{"compound": "amorphous Ge36As8Se56", "method": "ML-HSE06", "remark": "a learned potential made the glass", "estimated electronic band gap ignoring tail states [eV]": 2.01}
{"compound": "a-Ga6Se76Si18", "method": "ML-HSE06", "remark": "a learned potential made the glass", "estimated electronic band gap ignoring tail states [eV]": 2.39}
{"compound": "a-Y0.5Si0.3Sr0.2O1.55", "method": "ML-HSE06", "remark": "a learned potential made the glass", "estimated bandgap with tail states [eV]": 5.24}
{"compound": "a-Ta0.61Si0.36Y0.03OxNy (N/(N+O) = 0.06)", "method": "ML-r2SCAN", "remark": "a learned potential made the glass", "estimated bandgap with tail states [eV]": 3.32}
{"compound": "a-Al0.64Si0.21Mg0.15O1.53", "method": "ML-r2SCAN", "remark": "a learned potential made the glass", "estimated bandgap with tail states [eV]": 4.15}
{"compound": "a-Si0.81La0.1Ta0.09OxNy (N/(N+O) = 0.22)", "method": "ML-HSE06", "remark": "a learned potential made the glass", "estimated bandgap with tail states [eV]": 4.06}
{"compound": "a-Si0.73Y0.27OxNy (N/(N+O) = 0.32)", "method": "ML-r2SCAN", "remark": "a learned potential made the glass", "estimated bandgap with tail states [eV]": 3.64}
{"compound": "amorphous Si73Al27 oxynitride with 39% N", "method": "ML-HSE06", "remark": "a learned potential made the glass", "estimated bandgap with tail states [eV]": 4.60}
{"compound": "a-Si0.65Ta0.27Ti0.08OxNy (N/(N+O) = 0.39)", "method": "ML-r2SCAN", "remark": "a learned potential made the glass", "estimated bandgap with tail states [eV]": 2.16}
{"compound": "amorphous Ge17Sb37Si9Te31Se6", "method": "ML-HSE06", "remark": "a learned potential made the glass", "estimated electronic band gap ignoring tail states [eV]": 1.29}
{"compound": "a-Si0.54Y0.35Sc0.11OxNy (N/(N+O) = 0.05)", "method": "ML-HSE06", "remark": "a learned potential made the glass", "estimated bandgap with tail states [eV]": 5.18}
{"compound": "amorphous Sr45Si37Cr18 oxynitride with 23% N", "method": "ML-HSE06", "remark": "a learned potential made the glass", "estimated bandgap with tail states [eV]": 3.68}
{"compound": "amorphous Sb33Te67", "method": "ML-r2SCAN+D3", "remark": "a learned potential made the glass", "estimated electronic band gap ignoring tail states [eV]": 0.89}
{"compound": "a-Sr0.58Y0.25Si0.17O1.295", "method": "ML-r2SCAN", "remark": "a learned potential made the glass", "estimated bandgap with tail states [eV]": 3.58}
{"compound": "a-Al7Ge6Te87", "method": "ML-HSE06", "remark": "a learned potential made the glass", "estimated electronic band gap ignoring tail states [eV]": 1.22}
{"compound": "amorphous Ge16Si12Te46Se26", "method": "ML-r2SCAN+D3", "remark": "a learned potential made the glass", "estimated electronic band gap ignoring tail states [eV]": 1.20}